Output of a DFT surrogate for possibly hypothetical materials (not first-principles results)

Q: What does ML-HSE06 give for Hg₂La₂O₂STe [P1̄, #2]?
A: The αe is 29.2 Å³ per formula unit.

Q: What does ML-r²SCAN and r²SCAN+rVV10 give for Sr2Se3S [P1]?
A: The αe is 25.8 Å³ per formula unit.

Q: What does ML-HSE06 give for Ga(NH3)(NH2)F2 [P21/c]?
A: The αe is 6.18 Å³ per formula unit.

Q: What does ML-HSE06 give for OsPReSi₂ [Pbcn, #60]?
A: The αe is 13.6 Å³ per formula unit.

Task: estimate the ML-r²SCAN+U and HSE06 result for Sc3RuO5(OH)3 [P21/m].
Answer: αe 18.0 Å³ per formula unit

Task: estimate the ML-HSE06 result for Ca5NiO6 [C2/m].
Answer: αe 17.1 Å³ per formula unit

Q: What does ML-HSE06 give for germanium dichloride [Pnnm, #58]?
A: The αe is 8.9 Å³ per formula unit.

Q: What does ML-HSE06 give for SrGa2B2O7 [Cmcm]?
A: The αe is 13.1 Å³ per formula unit.

Task: estimate the ML-HSE06 result for AgAs₂O₈Ta [C2/m, #12].
Answer: αe 18.2 Å³ per formula unit

Task: estimate the ML-r²SCAN result for Sc2Ge2O7 [C2/m].
Answer: αe 15.0 Å³ per formula unit

Task: estimate the ML-r²SCAN result for Al₂Ca₄O₁₄PtSb₂ [I4/mmm, #139].
Answer: αe 32.6 Å³ per formula unit

Task: estimate the ML-HSE06 result for F₃₀Li₆Mn₉NpV [R3̄, #148].
Answer: αe 35.4 Å³ per formula unit